ML estimates

ML-DFT-r2SCAN run on KTlF4 (space group Pbcm) finished: wavenumber of the most intense infrared band = 382 cm-1
ML-r2SCAN+rVV10 and HSE06 run on Ta2Ni7O2F22 (space group Pmna) finished: wavenumber of the most intense infrared band = 627 cm-1
ML-r2SCAN+U and HSE06 run on K2CoF5 (space group Pnma) finished: wavenumber of the most intense infrared band = 513 cm-1
ML-DFT-r2SCAN run on pyrochlore Dy2Sn2O7 finished: wavenumber of the most intense infrared band = 391 cm-1
ML-r2SCAN+U and HSE06 run on FeMnF6 (space group R-3) finished: wavenumber of the most intense infrared band = 529 cm-1
ML-r2SCAN+rVV10 and r2SCAN run on GaSiGeAs (space group C2/m) finished: wavenumber of the most intense infrared band = 353 cm-1
ML-r2SCAN+rVV10 and r2SCAN run on smirnite (Bi2O2(TeO3)) finished: wavenumber of the most intense infrared band = 449 cm-1
ML-DFT-r2SCAN run on Ba4TlSbO8 (space group Cmmm) finished: wavenumber of the most intense infrared band = 366 cm-1
ML-r2SCAN+rVV10 and r2SCAN run on AgCrGeS3 (space group Cmcm) finished: wavenumber of the most intense infrared band = 263 cm-1
ML-DFT-r2SCAN run on ZnCaTi2O6 (space group P2/c) finished: wavenumber of the most intense infrared band = 433 cm-1
ML-r2SCAN+U and HSE06 run on NaCoAsO4 (space group Pnma) finished: wavenumber of the most intense infrared band = 781 cm-1
ML-DFT-r2SCAN run on Na3GdNb2O8 (space group P2_1/c) finished: wavenumber of the most intense infrared band = 650 cm-1